Surrogate-model predictions

| Crystal | Method | Remark | W_sep [J m⁻²] |
|---|---|---|---|
| HfTe3(001) on PtCoO2(11-20) | surrogate r2SCAN+rVV10 | - | 1.12 |
| Al-terminated Ti2AlN(0001) with a Mg(0001) overlayer | surrogate r2SCAN+rVV10 | this method has passed no lab check, and failed one on pairs that react | 1.55 |